Estimates for ideal, clean interfaces

{"formula": "Pm-3m ScAl3(100) on P31c Ge3N4(10-10)", "xc": "ML-predicted r2SCAN+rVV10", "remark": "this method failed a lab check: work of separation", "ideal work of separation [J/m²]": 2.6}